The numbers that follow are not calculations or measurements: all are machine-learned estimates of what the specified method would give. Some random noise has been added.

The estimated HSE06 pair binding energy (energy of the isolated neutral defects minus that of the neutral pair) for the Sb_Se substitutional defect directly beside the H_i defect in WSe2 (P63/mmc) is about 1.3 eV.
The estimated HSE06 value of the binding energy (drop in energy from two distant neutral defects to one neutral pair) for the Cl interstitial and an interstitial Ru atom side by side in bixbyite In2O3 is 2.8 eV.
Entry for O at a site normally held by As in the first coordination shell of an interstitial B atom in InGaAs2: estimated HSE06 binding energy (energy released when two neutral defects form a neutral pair) = 3.00 eV.
The short answer is that the estimated HSE06 defect-pair binding energy for one W atom in place of a host Hf atom directly beside the As-on-Hf substitution in Hf0.5Zr0.5O2 in hafnia's polar orthorhombic form, with Hf and Zr in alternate (001) planes (remark: all defects neutral) is about 4.7 eV.
The short answer is that the estimated HSE06 neutral-pair binding energy (positive when the pair is more stable than its separate neutral parts) for one C atom in place of a host W atom with Pt on the W sublattice as its nearest neighbour in bulk 2H-WSe2 is 1.11 eV.
Turning to one La atom in place of a host C atom immediately neighbouring the Hf_i defect in diamond, the estimated HSE06 association energy (energy released on pairing, with all species neutral) amounts to 5.87 eV.
The estimated HSE06 result for the pairwise binding energy of the first-neighbour pair formed by Br on the As sublattice and an extra S atom between lattice sites in GaAs (remark: all defects neutral) is about 1.6 eV.
The binding energy obtained with estimated HSE06 for the La_Cu substitutional defect directly beside Te at a site normally held by O in Cu2O (remark: all defects neutral) is -0.4 eV.
For BeO (P63mc) with an extra Cr atom between lattice sites sitting right next to a single C atom replacing O, we find the estimated HSE06 neutral binding energy (referenced to the two isolated neutral defects, positive if pairing is favoured) to be 8.3 eV.
Note that the estimated HSE06 defect-pair binding energy for substitutional Te on the F site in the first coordination shell of an empty Ca lattice site in CaF2 (remark: all defects neutral) is 6.3 eV.
Estimated HSE06 predicts the neutral-state binding energy for a single Ni atom replacing Mo and Ni occupying one Mo site on neighbouring sites in monolayer MoS2 to be 1.6 eV.
The table lists the estimated HSE06 pair binding energy for rutile TiO2 with Sb substituting for O sitting right next to the vanadium interstitial (remark: all defects neutral) as -0.04 eV.
The pair binding energy that estimated HSE06 assigns to a complex of interstitial B and the Zr interstitial at nearest-neighbour separation in zinc-blende InP (remark: all defects neutral) is about 1.8 eV.
For Sb occupying one O site directly beside Cu at a site normally held by Zn in ZnO, estimated HSE06 gives the binding energy (cost of moving the two defects far apart, all species neutral) as 1.7 eV.
